These calculated values have been blurred a little, so none is exact

We ran approximate HSE06 on the F_O-Nb_Hf pair in monoclinic HfO2 and found that its binding energy associated with F_O(+1) + Nb_Hf(-1) → F_O–Nb_Hf(0) is 0.73 eV.